Within ML-r²SCAN, a single Ag ↔ Ni site swap in NiAg₃ (#221) (charge: 0) is found to have a close anti-site pair energy of -0.2 eV.

Within ML-r²SCAN, a single Sc ↔ Ti site swap in ScTi₆Os₂ (#71) (charge: 0) is found to have a close anti-site pair energy of 0.0 eV.

A single Ni ↔ Zr site swap in Ni₃ZrS₃ (#148) (charge: 0) was studied in ML-r²SCAN, where its close anti-site pair energy equals 2.8 eV.

Within ML-r²SCAN, a single Pt ↔ Zn site swap in ZnPt₃O₆ (#65) (charge: 0) is found to have a close anti-site pair energy of 1.6 eV.

Within ML-r²SCAN, a single Ta ↔ Zn site swap in Ta₂Pt₃Zn (#123) (charge: 0) is found to have a close anti-site pair energy of 0.6 eV.

A single Pt ↔ Nb site swap in Nb₂PtC (#194) (charge: 0) was studied in ML-r²SCAN, where its close anti-site pair energy equals 3.2 eV.

A single Sb ↔ Ca site swap in Ca₂AcSbO₆ (#7) (charge: 0) was studied in ML-r²SCAN, where its close anti-site pair energy equals 2.5 eV.

A single Ga ↔ Cr site swap in chromium gallium carbide (Cr₂GaC) (#194) (charge: 0) was studied in ML-r²SCAN, where its close anti-site pair energy equals 2.6 eV.